- Cmc21 WP2(010)/R-3c Al2O3(11-23) interface: ML-r²SCAN+rVV10 with HSE06 band edges (remark: this method failed a lab check) n-type barrier height 5.05 eV
- amorphous Ti38Si33Ba29 oxide: ML-r²SCAN with HSE06's shift (remark: a learned potential made the glass; this method failed a lab check) predicted optical band gap E_g from the Tauc plot 4.52 eV
- Cu2 Si1 Sn2 [I41/amd, #141], (107) slab: ML-r²SCAN E_vac − E_F 4.47 eV
- ordered LiAlGe1.5Si0.5Se2 [R3m, #160]: ML-r²SCAN+rVV10 shear modulus G 25.2 GPa
- LaGa2 on SiGe(110): ML-r²SCAN with HSE06 band edges (remark: this method failed a lab check) n-type barrier height 0.63 eV
- amorphous Co53La47 oxynitride with 28% N: ML-r²SCAN+rVV10 (remark: a learned potential made the glass) modulus of elasticity 81 GPa
- KSbO3/AgTaO3 heterojunction, strained to LaAlO3 (001): an ML model of a dielectric-dependent hybrid with spin–orbit coupling (remark: this method failed a lab check) CBM of AgTaO3 relative to KSbO3 2.39 eV
- bilayer of (IO)2SO4: ML-r²SCAN+rVV10 (remark: this method failed a lab check) W_sep 0.266 J/m²
- O12 Si1 Sr4 Ta3 [R-3, #148], (10-14) slab: ML-r²SCAN surface energy σ 1.08 J/m²
- Al3Sc(111) on a SiO2(0001) (quartz type) substrate: ML-r²SCAN+rVV10 (remark: this method failed a lab check) ideal work of separation 0.24 J/m²
- La2Co5P2 [P4/mmm]: ML-r²SCAN intraband plasma frequency 2.48 eV
- Fddd Sc2Te3(001) on Fm-3m RbH(110): ML-r²SCAN+rVV10 with HSE06 band edges VBM of Sc2Te3 relative to RbH 1.79 eV
- ML PtTe2 contacted by 1T-TaSe2: ML-r²SCAN+rVV10 with HSE06 band edges (remark: this method failed a lab check) n-type barrier height 0.79 eV
- GaAs/Al0.375Ga0.625As0.0625P0.9375 on ZnS0.4Te0.6(110): ML-HSE06 with spin–orbit coupling (remark: this method failed a lab check) CBM of Al0.375Ga0.625As0.0625P0.9375 relative to GaAs 0.29 eV
- nickel disilicide (NiSi2) [Fddd, #70], (001) slab: ML-r²SCAN surface energy σ 1.34 J/m²
- ordered GeTe0.75S0.25 [R3m, #160], neutral vacancy on the tellurium sublattice (VTe), μ_Te at the Te-rich limit: ML-r²SCAN+rVV10 formation enthalpy 1.68 eV